Machine-learning estimates, not calculations

ML-estimated r2SCAN+rVV10 predicts that Fm-3m PbS(110) on I-42d CuGaS2(110) has an ideal work of separation (W$_{sep}$) of 0.7 J/m2.
ML-estimated r2SCAN+rVV10 predicts that a TaN (10-11) [P-62m]/K$_2$Se (110) [Fm-3m] stack (remark: this method failed a lab check: work of separation) has an ideal work of separation (W$_{sep}$) of 1.1 J/m2.
ML-estimated r2SCAN+rVV10 gives a ZrAl$_3$ (101) [I4/mmm]/RbTbS$_2$ (10-14) [R-3m] stack (remark: this method failed a lab check: work of separation) an ideal work of separation (W$_{sep}$) of 1.1 J/m2.
ML-estimated r2SCAN+rVV10 gives a FePt (101) [P4/mmm]/RbF (100) [Fm-3m] stack (remark: this method failed a lab check: work of separation) an ideal work of separation (W$_{sep}$) of 0.4 J/m2.
ML-estimated r2SCAN+rVV10 predicts that a Hf$_5$Te$_4$ (110) [I4/m]/Pm (0001) [P6$_3$/mmc] stack has an ideal work of separation (W$_{sep}$) of 1.8 J/m2.
ML-estimated r2SCAN+rVV10 predicts that a Zr (0001) [P6$_3$/mmc]/NaCl (110) [Fm-3m] stack (remark: this method failed a lab check: work of separation) has an ideal work of separation (W$_{sep}$) of 0.8 J/m2.
ML-estimated r2SCAN+rVV10 predicts that a Zr$_2$Ni (211) [I4/mcm]/Cu$_2$ZnSiS$_4$ (010) [Pmn2$_1$] stack (remark: this method failed a lab check: work of separation) has an ideal work of separation (W$_{sep}$) of 2 J/m2.
ML-estimated r2SCAN+rVV10 predicts that a TaON (100) [P2$_1$/c]/CaMoO$_4$ (001) [I4$_1$/a] stack has an ideal work of separation (W$_{sep}$) of 2 J/m2.
ML-estimated r2SCAN+rVV10 gives a CaBr$_2$ (100) [Pnnm]/SrZnO$_2$ (101) [Pnma] stack an ideal work of separation (W$_{sep}$) of 0.3 J/m2.
ML-estimated r2SCAN+rVV10 gives R-3c Ga2O3(01-12) on Fm-3m RbI(110) an ideal work of separation (W$_{sep}$) of 0.4 J/m2.
ML-estimated r2SCAN+rVV10 predicts that a DyH$_2$ (111) [Fm-3m]/Zn (0001) [P6$_3$/mmc] stack has an ideal work of separation (W$_{sep}$) of 1.4 J/m2.
ML-estimated r2SCAN+rVV10 predicts that I-4 Cu2ZnSnS4(001) on Fm-3m TbN(100) has an ideal work of separation (W$_{sep}$) of 1.5 J/m2.
ML-estimated r2SCAN+rVV10 predicts that a RuO$_2$ (100) [P4$_2$/mnm]/PdS (001) [P4$_2$/m] stack (remark: this method failed a lab check: work of separation) has an ideal work of separation (W$_{sep}$) of 0.8 J/m2.
ML-estimated r2SCAN+rVV10 gives an Al (100) [Fm-3m]/Ti$_5$Al$_2$C$_3$ (0001) [R-3m] stack an ideal work of separation (W$_{sep}$) of 4 J/m2.
ML-estimated r2SCAN+rVV10 gives a NiSi$_2$ (111) [Fm-3m]/FeRh (110) [Pm-3m] stack an ideal work of separation (W$_{sep}$) of 3.2 J/m2.
ML-estimated r2SCAN+rVV10 gives the matlockite-type LaOCl (001)/NiAl (110) interface (remark: this method failed a lab check: a work of adhesion's change between two substrates) a separation work of 0.3 J/m2.
ML-estimated r2SCAN+rVV10 gives a PtSe$_2$ (0001) [P-3m1]/LaB$_6$ (111) [Pm-3m] stack an ideal work of separation (W$_{sep}$) of 0.7 J/m2.
ML-estimated r2SCAN+rVV10 predicts that a KAuO$_2$ (001) [Pmmm]/Sr$_2$ZnN$_2$ (001) [I4/mmm] stack has an ideal work of separation (W$_{sep}$) of 0.2 J/m2.
ML-estimated r2SCAN+rVV10 predicts that a LaMg$_3$ (110) [Fm-3m]/TiRe (110) [Pm-3m] stack has an ideal work of separation (W$_{sep}$) of 3 J/m2.
ML-estimated r2SCAN+rVV10 predicts that a Bi (01-12) [R-3m]/Pb (100) [Fm-3m] stack has an ideal work of separation (W$_{sep}$) of 0.8 J/m2.
ML-estimated r2SCAN+rVV10 predicts that P4/mbm Hf3Si2(100) on I-42d AgInSe2(110) (remark: this method failed a lab check: work of separation) has an ideal work of separation (W$_{sep}$) of 2.4 J/m2.
ML-estimated r2SCAN+rVV10 gives a MoP (0001) [P-6m2]/LaB$_6$ (111) [Pm-3m] stack an ideal work of separation (W$_{sep}$) of 3.6 J/m2.
ML-estimated r2SCAN+rVV10 predicts that Cu(111) on HfN(110) (rock salt structure) (remark: this method has passed no lab check, and failed one on pairs that react) has a separation work of 3.1 J/m2.
ML-estimated r2SCAN+rVV10 gives a TaO$_2$ (101) [P4$_2$/mnm]/Cr$_3$C (010) [Pnma] stack an ideal work of separation (W$_{sep}$) of 3.2 J/m2.
ML-estimated r2SCAN+rVV10 predicts that a Ti$_3$AlN (100) [Pm-3m]/VB$_2$ (10-12) [P6/mmm] stack has an ideal work of separation (W$_{sep}$) of 4.5 J/m2.
ML-estimated r2SCAN+rVV10 predicts that a LaSb (100) [Fm-3m]/BiOI (001) [P4/nmm] stack (remark: this method failed a lab check: work of separation) has an ideal work of separation (W$_{sep}$) of 0.3 J/m2.
ML-estimated r2SCAN+rVV10 gives a HfC (100) [Fm-3m]/VIr$_3$ (100) [Pm-3m] stack an ideal work of separation (W$_{sep}$) of 4 J/m2.
ML-estimated r2SCAN+rVV10 predicts that a Cs$_2$Se$_3$ (110) [Cmc2$_1$]/Ge (100) [Fd-3m] stack has an ideal work of separation (W$_{sep}$) of 0.7 J/m2.
ML-estimated r2SCAN+rVV10 predicts that a V$_6$Si$_5$ (010) [Ibam]/LaZn (100) [Pm-3m] stack has an ideal work of separation (W$_{sep}$) of 3.2 J/m2.
ML-estimated r2SCAN+rVV10 predicts that a Ta$_2$N (0001) [P-31m]/CuMnAs (001) [P4/nmm] stack has an ideal work of separation (W$_{sep}$) of 4.4 J/m2.
ML-estimated r2SCAN+rVV10 gives a Cu$_2$SnTe$_3$ (101) [Imm2]/MoP$_2$ (021) [Cmc2$_1$] stack an ideal work of separation (W$_{sep}$) of 1.2 J/m2.
ML-estimated r2SCAN+rVV10 gives a Lu (10-10) [P6$_3$/mmc]/LaZn$_5$ (10-10) [P6/mmm] stack an ideal work of separation (W$_{sep}$) of 3 J/m2.